Machine-learning estimates, not calculations

Within estimated hybrid DFT (HSE06), the complex formed by nitrogen on the oxygen site and tin on the gallium site (N_O–Sn_Ga) in monoclinic Ga2O3 is found to have an association energy (energy released on pairing) for N_O^{+} + Sn_Ga^{+} → (N_O–Sn_Ga)^{2+} of -0.52 eV. Within ML-hybrid DFT (HSE06), the complex formed by calcium on the aluminum site and the oxygen self-interstitial (Ca_Al–O_i) in alpha-Al2O3 (space group R-3c) is found to have an association energy (energy released on pairing) for Ca_Al^{+} + O_i^{+} → (Ca_Al–O_i)^{2+} of 0.97 eV.